Estimates from a network trained on simulations for materials that may not exist:

ML-DFT (r2SCAN) predicts that YMgIn5S10 (Imma) has a mean electron effective mass of 0.18 electron masses.
ML-DFT (r2SCAN) gives BaCaAu4 (P6/mmm) a formation energy of -0.8 eV per atom.